# Estimates from a network trained on simulations for real and hypothetical materials

compound & space group & case & theory & remark & result \\
\hline
PdZn & #148 & (0001) surface plane & ML-RPBE & - & hydrogen adsorption energy calculated with the RPBE functional 0.0 eV \\
Ta4N5(001)/In4Sn3O12(01-1) interface & - & - & ML-r2SCAN+rVV10 with HSE06 band edges & this method failed a lab check & electron injection barrier -0.6 eV \\